According to an ML model of a dielectric-dependent hybrid with spin–orbit coupling, the junction between Ba0.5Sr0.5Hf0.5Ti0.5O3 and BiAlxSc1−xO3 (x = 0.25) on Ba0.5Pb0.5Zr0.5Ge0.5O3(001) (remark: this method failed a lab check) has a conduction band lineup (BiAl0.25Sc0.75O3 measured from Ba0.5Sr0.5Hf0.5Ti0.5O3) of -0.1 eV.